Calculated results with some random noise added

## 4H-SiC, Be_Si substitutional defect directly beside B on the Si sublattice
approximate HSE06 results
binding energy (positive if they attract) (B_Si(-1) + Be_Si(0) → B_Si–Be_Si(-1)): 0.89 eV

## HfO2 (Pca21), Sr_Hf-Ti_Hf complex
approximate HSE06 results
remark: the host may rearrange around Sr_Hf–Ti_Hf(+1); the host may rearrange around Sr_Hf(+1)
energy lowering upon pairing, Sr_Hf(+1) + Ti_Hf(0) → Sr_Hf–Ti_Hf(+1): 0.43 eV

## wurtzite GaN, Be on Ga's site next to a vacancy of Ga
approximate HSE06 results
remark: Be_Ga–v_Ga(+2) can rearrange into a lower defect; the host may rearrange around Be_Ga–v_Ga(+2); Be_Ga–v_Ga(+1) can rearrange into a lower defect; the host may rearrange around Be_Ga–v_Ga(+1); Be_Ga–v_Ga can rearrange into a lower defect
depth of the +2/+1 level below the CBM: 3.25 eV

## silicon, +1 state of interstitial As
approximate HSE06 results
remark: In r2SCAN a form with the displaced host atom further from the guest, or the host further rearranged, lies up to 0.1 eV below the lowest compact form
migration enthalpy (in all three dimensions): 0.33 eV

## beta-Ga2O3 (C2/m), nearest-neighbor pair of a S_O substitution and C substituting for O
approximate HSE06 results
remark: C_O–S_O(+6) may not be converged; C_O–S_O(+4) may not be converged; the host may rearrange around C_O–S_O(+4); the host may rearrange around C_O–S_O(+6)
transition level above valence band (+6/+4): 2.05 eV